Surrogate-model predictions

ML-estimated hybrid DFT (HSE06) predicts that Ag replacing Si complexed with B replacing Si in 4H-carborundum (remark: shallow levels aren't counted) has a trap level E_t − E_v (0/+) of 0.02 eV.
ML-hybrid DFT (HSE06) gives Sc replacing Hf complexed with Ni at an interstitial site in monoclinic hafnium dioxide (remark: shallow levels aren't counted) a trap level E_t − E_v (0/+) of 2.53 eV.